Estimates, from a fitted model

Table. ML-estimated band gap [eV].
gallium copper selenide (Ga1.99Cu0.03Se2.97): 2.10
Sr3Ta2Zn3SeS10: 2.31
orthorhombic SrGeN2 [No. 33]: 3.39
GaGeTe3: 0.95
calcium zirconium oxide (Ca2ZrO4): 5.75
scandium titanium oxide (Sc1.995Ti0.005O3): 5.85
copper gallium indium sulfide (CuGa0.93In0.07S2): 2.37
tetragonal AlTl2SbTe4 [No. 140]: 0.73
Tb4GaBi0.1Sb0.9S9: 2.17
CaGa2GeSe6: 2.34
aluminum indium nitride (Al0.25In0.75N): 1.80
Ag3OsS3.9Se0.1: 1.17
Mg0.4AlCd0.6GaTe4: 1.89
aluminum indium telluride (Al0.01In0.99Te): 0.33
magnesium samarium indium selenide (Mg2SmInSe5): 2.11
GaB2As3: 1.67
Be3P2SnSe8: 2.08
Ba3Bi2P4S16: 2.52
strontium tin silver selenide (SrSnAg2Se4): 1.23
tetragonal BaRb2SiSe4 [No. 121]: 3.26
Gd2Ti2Se2O5: 1.17
Cd3As1.9P0.1: 0.20
praseodymium beryllium phosphide (PrBe3P3): 0.45
Li8SiSe6: 3.26
Tl2GeCu2Ir4S11: 1.04
orthorhombic ordered CaSe0.8S0.2 [No. 71]: 3.90
rhombohedral rubidium cesium scandium selenide (Rb0.94Cs0.06ScSe2) [No. 166]: 2.40
CsSmGeTe4: 1.11
sodium lithium indium antimonide (Na2LiInSb2): 0.70
Ge0.8Si0.2O2: 5.52
Eu2GeO4: 2.32
Si0.5Ge0.5O2: 6.80